Estimates, from a fitted model

ML-estimated atomic volume [Å³]:
Ba$_{3}$Li$_{6}$Sb$_{2}$O$_{11}$: 12.81
CsNaF$_{3}$: 18.18
CsMnCl$_{4}$: 28.8
Sm$_{2}$C$_{3}$N$_{6}$: 13.94
Zr$_{3}$Sm$_{6}$Mn$_{5}$O$_{25}$: 11.98
AuZn4: 15.39
Rb$_{4}$Ti$_{2}$Cd$_{6}$P$_{6}$O$_{27}$: 14.05
Li4TiCo2W3O12: 10.00
FeH4Pt7S2Cl3O2: 16.12
Tb$_{3}$IrBr$_{3}$: 27.7